# A fitted model's guesses for possibly hypothetical materials

Compound & Symmetry & Method & Remark & Result \\
\hline
C10H20N3S2 & P-1 & ML-DFT-HSE06 & - & estimated band gap 4.12 eV \\
cubic ScPdSb(100) on an orthorhombic Sb2Se3(100) substrate & - & ML-r²SCAN+rVV10 & this method failed a lab check & separation work 0.90 J m-2 \\
MgZr on amorphous Al2O3 with 4.5 O/nm² between them & - & ML-DFT-r2SCAN & a learned potential made the glass; this method failed a lab check & eWF 3.40 eV \\
Ba16WTe7O40 & P-1 & ML-r²SCAN, without spin-orbit coupling, over all directions & - & electron effective mass m* 0.76 m_0 \\
cubic antiperovskite Na3OCl(110)/cubic Ge(100) heterointerface & - & ML-r²SCAN+rVV10 with HSE06 band edges & - & VBO (Na3OCl relative to Ge) -2.67 eV \\
BiScO3/SrHfO3 heterojunction (substrate: PbSnO3(001)) & - & an ML model of a dielectric-dependent hybrid with spin–orbit coupling & this method failed a lab check & VBO (BiScO3 relative to SrHfO3) 1.18 eV \\
AgBePO4 & I-4 & ML-r²SCAN, with HSE06's ε∞ & - & static dielectric constant ε0 6.53 \\
ScMgIrSn & F-43m & ML-DFT-r2SCAN & without LO-TO splitting & top zone-centre optical mode 287 cm^-1 \\
Re(0001) on Sn-terminated 211 MAX-type Zr2SnC(0001) & - & ML-r²SCAN+rVV10 & this method failed a lab check & ideal work of separation (W_sep) 3.37 J m-2 \\
C12H18BrVO3 & P21 & ML-r²SCAN+rVV10 & - & electron effective mass m* 25.7 m_0 \\
amorphous Se0.72Te0.28 & - & ML-r²SCAN+rVV10 & a learned potential made the glass & formation energy 0.10 eV per atom \\
Pb(111) on rock salt-type VC(110) & - & ML-r²SCAN+rVV10 & this method failed a lab check & ideal work of separation (W_sep) 2.03 J m-2 \\